Estimates, from a fitted model

For each compound: ML-estimated band-gap energy [electron-volts]; ML-estimated formation energy [eV/atom]; ML-estimated thermal conductivity [W/mK]; ML-estimated bulk modulus [GPa]
Cu1.6Al0.9Se1.4, 2.13 -0.57 3.48 65
Cs6Mg3Tl4GeCl18, 4.14 -1.8 0.376 19.9
BaAg2SnTe4, 0.88 -0.64 0.480 27.7
NaErMo1.7W0.3O8, 3.73 -2.5 2.54 93
Sr2TeS6Cu (C2/m), 1.54 -1.0 0.88 42.7
La0.92Nd0.08Cu3S3, 1.68 -1.1 0.90 76
Sr3K2Al0.12C2.88O9F2 (P63/mmc), 6.37 -2.7 1.37 55
Cs2NaGe0.7V0.3Cl6 (Fm-3m), 2.62 -1.9 0.66 20.3
In3Sb2.77P0.23 (F-43m), 0.19 -0.16 5.6 49.2
ErBiS2O9, 4.19 -2.0 1.55 61
AlTeIr, 1.37 -0.67 8.2 135
Ba0.8Cs0.2Fe2Se3, 0.42 -1.0 1.50 28.7
Ca2NBr, 3.05 -1.7 3.72 63
Cd4Sb1.4Bi0.6I3, 1.69 -0.42 0.50 23.8
NaTaS3, 1.33 -1.2 1.13 43.3
CuIn0.5Al0.5S2 (I-42d), 2.27 -0.8 2.93 81
Os0.6Ru0.4Se2, 1.01 -0.51 7.8 166
SrAg2SnSe4, 1.23 -0.78 0.494 36.7
Cs3Sm(AsSe4)2 (C2/c), 1.63 -1.0 0.53 15.6
MnSr(SiN2)2, 3.01 -1.3 6.3 143
Bi0.38La0.62VO4 (I41/amd), 2.70 -2.7 2.14 107
CdSe0.9S0.1, 1.74 -0.73 3.92 54
Zn0.07Mg0.93Sb (Pbca), 0.94 -0.37 2.06 42.9
TlBi2S4I (C2/m), 1.19 -0.37 0.55 30.2
Y0.85Lu0.15IO, 4.33 -3.0 2.83 38.3
AsAl0.53Ga0.47, 2.05 -0.52 17.5 75
Mg0.2Ni0.2Co0.2Cu0.2Zn0.08Cd0.12O, 2.03 -1.6 3.29 140
AgLuTe2, 1.20 -1.0 0.95 45.4
Sr5Cr2FeB3O17, 1.77 -2.7 2.19 83
LaAgGeSe4, 1.93 -1.0 0.64 39.5
Au3TaSe2S2, 1.63 -0.38 0.86 35.0
Mn1.9Ni0.1O3, 1.64 -2.0 3.47 168